aluminum(001)–wurtzite-type zinc oxide (10−10) interface
functional: ML-r2SCAN+rVV10 with HSE06 band edges
electron barrier: -0.4 eV